| Crystal | Method | Remark | Effective work function [eV] |
|---|---|---|---|
| largely disordered Ti3Sc on amorphous HfO2 | ML-r2SCAN | a learned potential made the glass; this method failed a lab check | 3.51 |
| a-Al2O3/crystalline Hf3TiN4 interface, with 7 interfacial O atoms per nm² | ML-r2SCAN | a learned potential made the glass; this method failed a lab check | 4.88 |
| largely disordered BeMo on amorphous HfSiO4 | ML-r2SCAN | a learned potential made the glass; this method failed a lab check | 4.15 |
| a-SiO2/Sc interface | ML-r2SCAN | a learned potential made the glass; this method failed a lab check | 3.33 |
| crystalline TaVN2 on amorphous ZrO2 with 4.5 O/nm² between them | ML-r2SCAN | a learned potential made the glass; this method failed a lab check | 4.68 |
| a-Al2O3/RuZr interface, with 4.5 interfacial O atoms per nm² | ML-r2SCAN | a learned potential made the glass; this method failed a lab check | 3.98 |
| a-HfO2/Ta3W interface, with 2 interfacial O atoms per nm² | ML-r2SCAN | a learned potential made the glass; this method failed a lab check | 3.85 |
| a-HfO2/CdRh interface | ML-r2SCAN | a learned potential made the glass; this method failed a lab check | 4.01 |